Values estimated by a neural network for materials that may not exist

Task: estimate the ML-r2SCAN result for Ba$_2$ThGeO$_6$ (#194).
Answer: estimated E$_g$ 4.27 eV

Q: What does ML-r2SCAN give for NbNi$_4$P$_2$ (#136)?
A: The formation energy is -0.65 eV atom⁻¹.

Task: estimate the ML-r2SCAN result for SrZn3S4 (I-42m) (remark: without LO-TO splitting).
Answer: highest optical phonon frequency at Γ 331 cm-1

Task: estimate the ML-r2SCAN+rVV10 result for K3TlSnO2F4 (Aea2).
Answer: shear modulus 19.7 GPa

Task: estimate the ML-r2SCAN result for a neutral sodium vacancy ($\mathrm{Vac_{Na}}$) in Na$_3$VO$_4$ (#31) (Na-rich limit).
Answer: ΔE$_f$ 4.82 eV

Task: estimate the ML-r2SCAN result for MgB$_7$ (#74).
Answer: m$_h$ 0.92 mₑ

Task: estimate the ML-HSE06 with spin-orbit coupling result for HgSnS$_2$ (#166).
Answer: estimated E$_g$ 0.00 eV

Q: What does ML-r2SCAN with HSE06's shift give for amorphous Si63Zr23Co14 oxynitride with 35% N (remark: a learned potential made the glass; this method failed a lab check)?
A: The estimated optical band gap E$_g$ from the Tauc plot is 3.83 eV.

Q: What does ML-r2SCAN give for Al2Mo3O12 (Pbcn)?
A: The bulk modulus B is 56 GPa.

Task: estimate the ML-r2SCAN result for amorphous La67P33 oxide (remark: a learned potential made the glass).
Answer: low-frequency dielectric constant 17.4

Q: What does ML-r2SCAN give for the (301) facet of Sr$_2$Rh$_4$IrB$_4$ (#69)?
A: The workfunction is 3.37 eV.

Task: estimate the ML-r2SCAN+rVV10 result for indium niobate (110)/aluminum phosphide (110) (remark: this method failed a lab check).
Answer: work of separation (WoS) 1.53 J/m^2